Learned estimates of DFT results for real and hypothetical materials (not calculations)

1. RuAl(110) on HfGeO4(001) (scheelite structure): ML-r2SCAN+rVV10 spacing 1.56 Å
2. Cu<sub>2</sub>MgGeSe<sub>4</sub> (I-42m), Cu-on-Mg antisite, at the allowed chemical potentials that minimize its formation energy: ML-r2SCAN with HSE06 band edges (remark: further charges may be stable) formation energy with Fermi level at valence band top (charge -1) 0.71 eV